Tl2Sr3F8 [C2/m] was studied in ML-r²SCAN, where its c-axis hole mass m$_{h}$,c equals 2.93 m_0.

Within ML-r²SCAN, rhombohedral Nb$_{2}$MoZn [R-3m] is found to have a ratio of absorption cross-section to particle volume for a small sphere suspended in water at wavelengths of 400 to 700 nm of 9.8 μm²/μm³.

monoclinic MnRu$_{8}$ [Cm] was studied in ML-r²SCAN, where its magnetization equals 0.009 T.

monoclinic BaIn$_{6}$Cu$_{2}$SnS$_{13}$ [Cm] was studied in ML-r2SCAN+SOC, where its spin-orbit-induced spin splitting in the conduction band equals 0.0 meV.

trigonal KNaNpCl$_{6}$ [P-31c] was studied in ML-r2SCAN+U, where its cell volume per atom equals 32.2 Å³/atom.

Within ML-r2SCAN+rVV10, tetragonal Rb$_{6}$Mg$_{5}$Br$_{2}$Cl$_{14}$ [I4mm] is found to have a m$_{dh}$* of 5.5 m_0.

Within ML-r²SCAN, tetragonal Zr$_{2}$TaW$_{2}$C$_{3}$ [I4/mmm] is found to have a reflectivity at 550 nm of 49.5 %.

melt-quenched amorphous Zr$_{0.69}$Al$_{0.21}$Hf$_{0.1}$O$_{1.895}$ was studied in ML-r2SCAN+rVV10 (remark: a learned potential made the glass), where its mean nearest-neighbour bond distance equals 2.080 Å.